Formula, Method, Remark, Work of separation [J m⁻²]
film of loellingite FeAs2(001) on α-BaCu2S2(100), ML-r²SCAN+rVV10, this method failed a lab check, 1.85
film of tetragonal Sn(101) on trigonal CaIr2P2(0001), ML-r²SCAN+rVV10, this method failed a lab check, 1.75
film of tetragonal TmOI(001) on cubic MgAl2O4(100), ML-r²SCAN+rVV10, this method failed a lab check, 0.39
film of 1T'-MoTe2(001) on cubic La2Hf2O7(110), ML-r²SCAN+rVV10, this method failed a lab check, 0.29
film of orthorhombic ThSe2(100) on orthorhombic BaZnOS(010), ML-r²SCAN+rVV10, this method failed a lab check, 0.53
film of tetragonal Sn(101) on α-Ti3SiC2(10-12), ML-r²SCAN+rVV10, this method failed a lab check, 2.00
film of trigonal Si3N4(10-10) on rhombohedral IrF3(01-12), ML-r²SCAN+rVV10, this method failed a lab check, 2.74
"film of cubic TbHg(110) on rhombohedral LaAlO3(01-12), lattice match 3", ML-r²SCAN+rVV10, this method failed a lab check, 1.93